Machine-learning estimates, not calculations

{"formula": "Ba(110) on CaMoO4(112) (scheelite structure)", "xc": "ML-predicted r²SCAN+rVV10", "remark": "this method failed a lab check: a work of adhesion's change between two substrates", "work of separation [J/m²]": 1.29}
{"formula": "Ima2 Ba2In2O5(100) on Ibam SiSe2(110)", "xc": "ML-predicted r²SCAN+rVV10", "work of separation [J/m²]": 0.52}